| compound | functional | remark | result |
|---|---|---|---|
| interface of InP with InGaSb (25% In) grown on Si0.75Ge0.25(001) | ML-HSE06 + spin-orbit coupling | this method failed a lab check | ΔEc (In0.25Ga0.75Sb relative to InP) 0.1 eV |
| interface of GaSb with InAsSb (25% Sb) grown on InP(001) | ML-HSE06 + spin-orbit coupling | this method failed a lab check | ΔEc (InAs0.75Sb0.25 relative to GaSb) -1.0 eV |